ML-HSE06 + SOC gives an AlAs/Al0.1875Ga0.8125As0.125P0.875 heterostructure, pseudomorphic on GaAs0.875P0.125(001) (remark: this method failed a lab check) a valence band offset of AlAs with respect to Al0.1875Ga0.8125As0.125P0.875 of -0.16 eV.